Estimated by a model fitted to DFT

* theta-Al2O3 (space group C2/m), La on Al's site next to a vacancy of O: ML-estimated HSE06 E_b (energy released on pairing) for (La_{Al}-V_{O})′ from La_{Al}× + V_{O}′ 1.31 eV
* HfZrO₄ (space group Pc, monoclinic), tantalum-boron pair (Ta_{Hf}–B_{Hf}), ordered alloy phase: ML-estimated HSE06 E_b (energy released on pairing) for (B_{Hf}-Ta_{Hf})′′′′′ from B_{Hf}′′ + Ta_{Hf}′′′ -0.17 eV
* wurtzite BeO, diffusion of the S_{O}-V_{O} complex, net charge 0: ML-predicted r²SCAN migration barrier 5.13 eV
* SiC (space group P63mc), Sc migration by the interstitial mechanism, 4H, charge +1: surrogate r²SCAN migration barrier 2.69 eV
* Si, carbon hopping between interstitial positions, doubly negative: ML-HSE06 migration barrier 0.72 eV
* GaN, chlorine-beryllium pair (Clᵢ–Be_{Ga}): ML-predicted HSE06 (remark: shallow levels aren't counted) donor level (+/0) above E_v 0.13 eV
* cubic BAs, yttrium-titanium pair (Y_{B}–Ti_{B}): ML-estimated HSE06 E_b (energy released on pairing) for Fermi level in the middle of the gap 0.18 eV
* monoclinic HfO₂ (space group P2₁/c, monoclinic), lithium-copper pair (Liᵢ–Cu_{Hf}): ML-estimated HSE06 (remark: shallow levels aren't counted) double donor level (2+/+) above E_v 0.15 eV
* CdTe, diffusion of the Be_{Cd}-V_{Cd} complex, doubly negative: ML-predicted HSE06 migration barrier 1.61 eV
* monoclinic ZrO₂, manganese-arsenic pair (Mn_{Zr}–As_{O}): ML-predicted HSE06 (remark: shallow levels aren't counted) transition level (7+/6+) above E_v 0.26 eV
* 2H-WSe2 (space group P63/mmc), Al on W's site next to Re on W's site: estimated HSE06 E_b (energy released on pairing) for (Al_{W}-Re_{W})× from Al_{W}′ + Re_{W}• 0.44 eV
* beta-Ga₂O₃ (space group C2/m, monoclinic), copper-indium pair (Cuᵢ–In_{Ga}): ML-HSE06 (remark: shallow levels aren't counted) transition level (+/-) above E_v 4.05 eV